Rough figures, taken from calculations and perturbed at random

With approximate HSE06, we obtain for the first-neighbour pair formed by the La_Al substitutional defect and an empty O lattice site in α-Al2O3 a -1/-2 ionization level above the VBM of 8.3 eV.
With approximate HSE06, we obtain for Zr replacing a Hf atom beside C on the O site in baddeleyite-type HfO2 (remark: C_O–Zr_Hf(+6) has rearranged away from the named sites; C_O–Zr_Hf(+6) may not be converged) a transition level above valence band (+6/+4) of 2.13 eV.